Surrogate-model predictions (not calculations).

[ML-r2SCAN+rVV10] a-Al0.61Si0.23Hf0.16OxNy (N/(N+O) = 0.41) (remark: a learned potential made the glass): E_form = -2.4 eV atom⁻¹
[ML-r2SCAN+rVV10] a-Bi2O3-Ga2O3-Ta2O5-PbO (20.6 mol% Ga2O3, 19.6 mol% Ta2O5 and 13.1 mol% PbO, balance Bi2O3) (remark: a learned potential made the glass): E_form = -1.9 eV atom⁻¹
[ML-r2SCAN+rVV10] a-As34Ge29Se37 (remark: a learned potential made the glass): E_form = 0.0 eV atom⁻¹
[ML-r2SCAN+rVV10] amorphous As16Ge32Se52 (remark: a learned potential made the glass): E_form = -0.1 eV atom⁻¹
[ML-r2SCAN meta-GGA] amorphous Fe41B39Co16Ta4 (remark: a learned potential made the glass): E_form = -0.1 eV atom⁻¹
[ML-r2SCAN+rVV10] amorphous Si47Al19B18Zr16 oxide (remark: a learned potential made the glass): E_form = -3.0 eV atom⁻¹
[ML-r2SCAN+rVV10] a-In2O3-MgO-ZnO (28.8 mol% MgO and 19.7 mol% ZnO, balance In2O3) (remark: a learned potential made the glass): E_form = -1.9 eV atom⁻¹
[ML-r2SCAN+rVV10] a-B0.74Mg0.2Si0.06OxNy (N/(N+O) = 0.3) (remark: a learned potential made the glass): E_form = -2.1 eV atom⁻¹
[ML-r2SCAN meta-GGA] Fe76Nb7Ti17 amorphous alloy (remark: a learned potential made the glass): E_form = 0.1 eV atom⁻¹
[ML-r2SCAN+rVV10] a-P51S34Sc15 (remark: a learned potential made the glass): E_form = -0.6 eV atom⁻¹
[ML-r2SCAN+rVV10] a-Al0.86Mg0.14O1.43 (remark: a learned potential made the glass): E_form = -3.2 eV atom⁻¹
[ML-r2SCAN meta-GGA] B15Co8Fe74Si3 amorphous alloy (remark: a learned potential made the glass): E_form = 0.0 eV atom⁻¹